Properties predicted by machine learning for materials that may not exist:

monoclinic Al2ScZr7Ge2N4 (No. 8) / ML-DFT-r2SCAN / mean sound speed: 4.33 km/s